# A fitted model's guesses

When Y6P2TeS3 in C2/m is calculated with ML-r²SCAN (remark: probably metallic, and in good metals electrons carry most of the heat), the minimum lattice thermal conductivity κ$_{min}$ is 0.85 W m⁻¹ K⁻¹.